Estimated by a model fitted to DFT

| Formula | System | Functional | Remark | -3/-5 ionization level above the VBM [eV] |
|---|---|---|---|---|
| monoclinic HfO2 | 1NN complex of Sn substituting for Hf with Li on the Hf sublattice | ML-HSE06 | shallow levels aren't counted | 5.04 |